Surrogate-model predictions

When YCrO$_{3}$(001)/Si$_{2}$N$_{2}$O(100) is calculated with ML-estimated r²SCAN+rVV10, the work of separation (WoS) is 3.35 J m⁻².
When CuAl$_{2}$(110)/Pt$_{3}$Si(110) is calculated with ML-estimated r²SCAN+rVV10, the work of separation (WoS) is 3.64 J m⁻².
We ran ML-estimated r²SCAN+rVV10 on LiH(100)/VFeSb(100) and found that its work of separation (WoS) is 1.29 J m⁻².
We ran ML-estimated r²SCAN+rVV10 on the B-terminated TiB$_{2}$(0001) (aluminium diboride type)/Au(001) interface (remark: this method has passed no lab check, and failed one on pairs that react) and found that its interfacial cleavage energy is 2.94 J m⁻².
When the MoB(110) (α-MoB type)/Nb(110) interface is calculated with ML-estimated r²SCAN+rVV10 (remark: this method has passed no lab check, and failed one on pairs that react), the interfacial cleavage energy is 4.36 J m⁻².
When Pm-3m Sr3SnO(110) on Fm-3m Cu(111) is calculated with ML-estimated r²SCAN+rVV10, the work of separation (WoS) is 1.22 J m⁻².
We ran ML-estimated r²SCAN+rVV10 on Bi$_{2}$Ir$_{2}$O$_{7}$(111)/NaO(0001) (remark: this method failed a lab check: work of separation) and found that its work of separation (WoS) is 1.09 J m⁻².
We ran ML-estimated r²SCAN+rVV10 on YP(100)/Au(110) and found that its work of separation (WoS) is 1.66 J m⁻².
When cubic ZrO$_{2}$(111)/ScCl$_{3}$(0001) is calculated with ML-estimated r²SCAN+rVV10, the work of separation (WoS) is 0.33 J m⁻².
When CuAl(11$\bar{2}$)/TaMoN(001) is calculated with ML-estimated r²SCAN+rVV10, the work of separation (WoS) is 1.49 J m⁻².
We ran ML-estimated r²SCAN+rVV10 on YbHg(100)/SrBi$_{2}$Ta$_{2}$O$_{9}$(100) (remark: this method failed a lab check: work of separation) and found that its work of separation (WoS) is 2.72 J m⁻².
When Pm-3m ZrRu(110) on I41/amd TiO2(112) is calculated with ML-estimated r²SCAN+rVV10 (remark: this method failed a lab check: work of separation), the work of separation (WoS) is 2.01 J m⁻².
When Ag$_{3}$Sn(100)/CaIn$_{2}$P$_{2}$(0001) is calculated with ML-estimated r²SCAN+rVV10 (remark: this method failed a lab check: work of separation), the work of separation (WoS) is 1.72 J m⁻².
We ran ML-estimated r²SCAN+rVV10 on P63/mmc MnTe(0001) on I41/amd LuVO4(100) and found that its work of separation (WoS) is 0.32 J m⁻².
We ran ML-estimated r²SCAN+rVV10 on YGe(111)/AlN(11$\bar{2}$0) (remark: this method failed a lab check: work of separation) and found that its work of separation (WoS) is 1.49 J m⁻².
When Y$_{2}$C$_{3}$(100)/KMnF$_{3}$(100) is calculated with ML-estimated r²SCAN+rVV10 (remark: this method failed a lab check: work of separation), the work of separation (WoS) is 2.13 J m⁻².
We ran ML-estimated r²SCAN+rVV10 on Fm-3m NbN(100) on P6/mmm MgB2(10-11) and found that its work of separation (WoS) is 1.96 J m⁻².
We ran ML-estimated r²SCAN+rVV10 on the Mo$_{2}$N(101) (anti-anatase type)/Ta(110) interface (remark: this method has passed no lab check, and failed one on pairs that react) and found that its interfacial cleavage energy is 4.94 J m⁻².
When zircon GdVO4(100)/cubic Rb2PtCl6(111) is calculated with ML-estimated r²SCAN+rVV10, the work of separation (WoS) is 0.5 J m⁻².
We ran ML-estimated r²SCAN+rVV10 on Te(10$\bar{1}$0)/ThSe$_{2}$(101) and found that its work of separation (WoS) is 0.33 J m⁻².
We ran ML-estimated r²SCAN+rVV10 on Pd$_{2}$B(101)/LiPb(01$\bar{1}$2) and found that its work of separation (WoS) is 1.91 J m⁻².
We ran ML-estimated r²SCAN+rVV10 on R-3m Bi3Se4(0001) on Fm-3m LaH2(111) and found that its work of separation (WoS) is 1.94 J m⁻².
When CoPt(100)/Sr$_{4}$P$_{2}$O(001) is calculated with ML-estimated r²SCAN+rVV10 (remark: this method failed a lab check: work of separation), the work of separation (WoS) is 1.88 J m⁻².
When NbAu$_{2}$(10$\bar{1}$1)/LaOBr(001) is calculated with ML-estimated r²SCAN+rVV10 (remark: this method failed a lab check: work of separation), the work of separation (WoS) is 0.59 J m⁻².